crystal	symmetry	method	predicted bandgap [eV]
V5Se8	P63/mmc	ML-r2SCAN	0.00